Approximate values from a learned model for real and hypothetical materials (not calculations)

ML-r²SCAN+rVV10 run on C9H10N2S2 (P-1) finished: hole effective mass = 5.8 m0